Machine-learning estimates, not calculations

According to ML-r2SCAN+rVV10, Im-3m W(111) on R32 Ni3S2(21-31) has a work of separation of 3.54 J m⁻².
According to ML-r2SCAN+rVV10, a film of hexagonal BN(0001) on AgCoO₂(0001) has a work of separation of 0.39 J m⁻².
At the ML-r2SCAN+rVV10 level, a film of BaS(100) on Ag₂SiO₃(001) shows a work of separation of 1.21 J m⁻².
At the ML-r2SCAN+rVV10 level, a film of W₂C(101) on OsP₂(010) (remark: this method failed a lab check: work of separation) shows a work of separation of 3.36 J m⁻².
At the ML-r2SCAN+rVV10 level, a film of ScSb(100) on HfB₂(0001) shows a work of separation of 2.93 J m⁻².
According to ML-r2SCAN+rVV10, a film of CaAg(111) on HfSi(001) has a work of separation of 1.75 J m⁻².
At the ML-r2SCAN+rVV10 level, a film of ZrSi₂(010) on NdCd(100) shows a work of separation of 3.81 J m⁻².
According to ML-r2SCAN+rVV10, a film of MgCu₂(100) on FeNi₃(100) has a work of separation of 3.69 J m⁻².
At the ML-r2SCAN+rVV10 level, Pnnm CuSe2(101) on F-43m GaN(100) (remark: this method failed a lab check: work of separation) shows a work of separation of 2.35 J m⁻².
According to ML-r2SCAN+rVV10, a film of MnGa(001) on LaScO₃(001) (remark: this method failed a lab check: work of separation) has a work of separation of 1.73 J m⁻².
At the ML-r2SCAN+rVV10 level, R-3m LiPb(11-20) on P-62m SrAs(10-10) (remark: this method failed a lab check: work of separation) shows a work of separation of 0.99 J m⁻².
According to ML-r2SCAN+rVV10, a film of TaNi₂(001) on WS₂(0001) (remark: this method failed a lab check: work of separation) has a work of separation of 1.4 J m⁻².
At the ML-r2SCAN+rVV10 level, a film of Nb₃Sn(110) on Cu(100) shows a work of separation of 3.91 J m⁻².
According to ML-r2SCAN+rVV10, a film of V₃Si(100) on KAuO₂(001) (remark: this method failed a lab check: work of separation) has a work of separation of 0.41 J m⁻².
At the ML-r2SCAN+rVV10 level, Rh(001)/Mo-terminated Mo₂B(001) (remark: this method has passed no lab check, and failed one on pairs that react) shows a work of separation of 6.13 J m⁻².
At the ML-r2SCAN+rVV10 level, a film of Au(110) on ZnWO₄(010) (remark: this method failed a lab check: work of separation) shows a work of separation of 0.68 J m⁻².
According to ML-r2SCAN+rVV10, a film of MoB₂(101̄4) on AuSn(0001) has a work of separation of 2.21 J m⁻².
According to ML-r2SCAN+rVV10, Pm-3n Cr3Si(111) on Fm-3m CaTe(100) (remark: this method failed a lab check: work of separation) has a work of separation of 1.29 J m⁻².
At the ML-r2SCAN+rVV10 level, Fm-3m Al(100) on Fd-3m HfW2(110) shows a work of separation of 4.38 J m⁻².
According to ML-r2SCAN+rVV10, a film of cubic GaN(110) on RbCaF₃(100) has a work of separation of 1.12 J m⁻².
According to ML-r2SCAN+rVV10, I41md TaP(103) on F-43m BeTe(100) (remark: this method failed a lab check: work of separation) has a work of separation of 1.09 J m⁻².
At the ML-r2SCAN+rVV10 level, a film of YbPd(110) on SrGa₄O₇(001) (remark: this method failed a lab check: work of separation) shows a work of separation of 2.26 J m⁻².
At the ML-r2SCAN+rVV10 level, a film of PtSi(011) on CrSb(0001) shows a work of separation of 1.99 J m⁻².
According to ML-r2SCAN+rVV10, a film of ferroelectric orthorhombic ZrO₂(210) on CdP₂(110) has a work of separation of 0.98 J m⁻².
At the ML-r2SCAN+rVV10 level, a film of RhTe(101̄1) on Ni₃P(110) shows a work of separation of 2.3 J m⁻².
According to ML-r2SCAN+rVV10, a film of NbPd₃(101) on ZnTe(110) (remark: this method failed a lab check: work of separation) has a work of separation of 2.13 J m⁻².
At the ML-r2SCAN+rVV10 level, F-43m GaP(110) on Fm-3m SnTe(110) shows a work of separation of 0.45 J m⁻².
According to ML-r2SCAN+rVV10, a film of Sc₅Ge₃(0001) on La₂O₂Te(101) (remark: this method failed a lab check: work of separation) has a work of separation of 1.53 J m⁻².
According to ML-r2SCAN+rVV10, P63/mmc Ta2AlC(0001) on F-43m NiMnSb(111) has a work of separation of 3.9 J m⁻².
At the ML-r2SCAN+rVV10 level, a film of MgBr₂(0001) on BP(111)B shows a work of separation of 0.21 J m⁻².
According to ML-r2SCAN+rVV10, Ta(110)/B-terminated MgB₂(101̄4) (remark: this method has passed no lab check, and failed one on pairs that react) has a work of separation of 3.42 J m⁻².
At the ML-r2SCAN+rVV10 level, a film of LiPb(112̄0) on Li₂S(111) (remark: this method failed a lab check: work of separation) shows a work of separation of 0.47 J m⁻².